Ti3Sb2H in P-3m1, (10-12) surface by ML-r²SCAN → r²SCAN ΔE_ads(H) -0.82 eV
Ag5 In2 La1 in Pm, no. 6, (1 0 -1) surface plane by ML-RPBE → H adsorption energy (RPBE) -0.07 eV
Sr2Ag4Sn3Ge in P-4m2, (100) surface by ML-r²SCAN → ΔE_ads(NH3) at the r²SCAN level -0.77 eV
Ir1 Sr1 in Cmcm, no. 63, (1 1 3) surface plane by ML-r²SCAN → r²SCAN ΔE_ads(O) -1.53 eV